These calculated values have been blurred a little, so none is exact

baddeleyite (zirconia), chlorine at the oxygen position paired with tantalum at the zirconium position
functional: approximate HSE06
binding energy (positive if they attract) (Cl_O(0) + Ta_Zr(0) → Cl_O–Ta_Zr(0)): 0.39 eV